Crystal, Space group, Theory, Result
ordered MgTe0.75S0.25, "Pmn21, orthorhombic", ML-r²SCAN and r²SCAN+rVV10, electronic permittivity 4.76
La2ScAsO7, Imma, ML-r²SCAN+U and HSE06, electronic permittivity 4.10
MgYLaO4, "Pbcm, orthorhombic", ML-hybrid DFT (HSE06), electronic permittivity 3.85
AuNdO3, "Pnma, orthorhombic", "ML-HSE06, on the structure from r²SCAN", electronic permittivity in HSE06 5.13
ordered CdTe0.25S0.75, "P-4m2, tetragonal", ML-hybrid DFT (HSE06), electronic permittivity 5.74
YLaSi2Se3S3, "P-1, triclinic", ML-r²SCAN and r²SCAN+rVV10, electronic permittivity 6.06
SnCuHo3S7, "P63, hexagonal", ML-DFT (r2SCAN), electronic permittivity 7.11
Al2BaO4, "Ama2, orthorhombic", ML-hybrid DFT (HSE06), electronic permittivity 2.75
Mn2Li2SrSb2O10, "C2/m, monoclinic", ML-DFT (r2SCAN), electronic permittivity 4.23
Sr2OS, "P4/nmm, tetragonal", ML-hybrid DFT (HSE06), electronic permittivity 3.89
In4S3, "C2/m, monoclinic", ML-hybrid DFT (HSE06), electronic permittivity 9.8
BiFeBa2O6, "P-1, triclinic", ML-hybrid DFT (HSE06), electronic permittivity 5.74
Ba6TeSe5, C2/m, ML-hybrid DFT (HSE06), electronic permittivity 4.78
Ba7Sb4O, "C2/m, monoclinic", "ML-HSE06, on the structure from r²SCAN+rVV10", electronic permittivity in HSE06 7.11
AcK2IO6, "Fm-3m, cubic", ML-hybrid DFT (HSE06), electronic permittivity 3.15
Hf2Li6O7, "P-1, triclinic", ML-DFT (r2SCAN), electronic permittivity by r2SCAN 3.35